Predictions of a model fitted to DFT for known or invented materials (not first-principles results):

We ran ML-HSE06 with spin–orbit coupling on Al0.125Ga0.875P/AlAs0.6875P0.3125 on GaAs(001) (remark: this method failed a lab check) and found that its valence band lineup (Al0.125Ga0.875P measured from AlAs0.6875P0.3125) is 0.32 eV.
We ran ML-r²SCAN on Ni2InAl3Mn3Mg2Hf (space group F-43m) and found that its modulus of rigidity (G) is 64 GPa.
When a-Te-Sb-As-Si (11 at.% Sb, 9 at.% As and 8 at.% Si, balance Te) is calculated with ML-HSE06 (remark: a learned potential made the glass), the predicted bandgap energy with band tails omitted is 1.28 eV.
We ran ML-r2SCAN+U on a Vac_O^{0} center in V2BaO6 (space group C2/c) (O-rich chemical potentials) and found that its formation energy E_f is 3.59 eV.